These calculated values have been blurred a little, so none is exact.

Next is a Σ5(310) boundary in molybdenum modeled in a 2-fold cell with an interstitial sulfur impurity at site 3, where approximate r2SCAN puts the ΔE_seg per defect at about -3.16 eV.
The value we adopt for the approximate r2SCAN ΔE_seg per defect of a Σ5(310) CSL boundary in Mo decorated with O at interstice no. 3 is -2.34 eV.
For a system consisting of a (11-21) grain boundary in Ru with interstitial O at site 1, the approximate LDA (VASP, on a learned potential's structure, mesh ang: 32) ΔE_seg per defect is -1.3 eV.
Note on the Ru (10-11) GB with C_i (site 1) + S_Ru (loose site): ΔE_seg per defect with approximate r²SCAN (Ansatz, relaxing) is -0.73 eV.
